Machine-learning estimates, not calculations

[ML-hybrid DFT (HSE06)] 4H-SiC, boron–scandium defect pair (B_C–Sc_C) (remark: shallow levels aren't counted): trap level E_t − E_v (0/-) = 1.72 eV
[surrogate hybrid DFT (HSE06)] HfO₂ (Pca2₁, No. 29), tellurium–tungsten defect pair (Te_O–W_Hf): binding energy (n-type limit, E_F = E_c, isolated defects minus complex) = 0.72 eV